Estimated by a model fitted to DFT

crystal; symmetry; system; theory; remark; +2/+1 level, VBM-referenced [eV]
C; Fd-3m; nearest-neighbor pair of platinum substituting for carbon and magnesium substituting for carbon; ML-HSE06; shallow levels aren't counted; 0.42